# Approximate values from a learned model for known or invented materials (not first-principles results)

According to ML-r²SCAN and r²SCAN+rVV10, Mg6Te2SeSO2 (P42/m, tetragonal) has a clamped-ion polarisability of 28.4 Å³ per formula unit. According to ML-HSE06, Na2Ga2GeS6 (Fdd2, orthorhombic) has a clamped-ion polarisability of 31.3 Å³ per formula unit. According to ML-r²SCAN and r²SCAN+rVV10, InTeI (P4/nmm, tetragonal) has a clamped-ion polarisability of 17.3 Å³ per formula unit. According to ML-HSE06, KZn4As2P (P4/mmm, tetragonal) has a clamped-ion polarisability of 27.1 Å³ per formula unit. According to ML-HSE06, La4Cu4O4Te3S (P4mm, tetragonal) has a clamped-ion polarisability of 47.9 Å³ per formula unit. At the ML-r²SCAN and r²SCAN+rVV10 level, RbSc5Te8Pb2Se2 (P-1, triclinic) shows a clamped-ion polarisability of 83 Å³ per formula unit. According to ML-HSE06, Li16SnGe7P2N14 (Pmn21, orthorhombic) has a clamped-ion polarisability of 38.8 Å³ per formula unit. According to ML-r²SCAN and PBEsol+U, KDyO2 (I41/amd) has a clamped-ion polarisability of 7.0 Å³ per formula unit. At the ML-HSE06 level, Na2Li2PbO4 (C2/m) shows a clamped-ion polarisability of 10.9 Å³ per formula unit. At the ML-HSE06 level, Zn2HfSiP4 (I-4, tetragonal) shows a clamped-ion polarisability of 28.0 Å³ per formula unit. At the ML-r²SCAN and r²SCAN+rVV10 level, TeO2(OH)2 (Cmce, orthorhombic) shows a clamped-ion polarisability of 7.8 Å³ per formula unit. According to ML-HSE06, In2SiGeSb2Se10 (Cc, monoclinic) has a clamped-ion polarisability of 73 Å³ per formula unit. At the ML-HSE06 level, CaGeS2 (R3m, rhombohedral) shows a clamped-ion polarisability of 14.3 Å³ per formula unit. At the ML-HSE06 level, Sr7CaPd2O12 (R32) shows a clamped-ion polarisability of 39.5 Å³ per formula unit. At the ML-HSE06 level, (H3O)LiTeO4 (P-4m2, tetragonal) shows a clamped-ion polarisability of 10.0 Å³ per formula unit. According to ML-HSE06, SiAs4Se8 (C2, monoclinic) has a clamped-ion polarisability of 63.2 Å³ per formula unit.